Surrogate-model predictions

hexagonal Cr₂AlC(0001)/hexagonal Si₃N₄(0001) junction
functional: ML-predicted r2SCAN+rVV10
remark: this method failed a lab check: work of separation
work of separation: 3.91 J/m²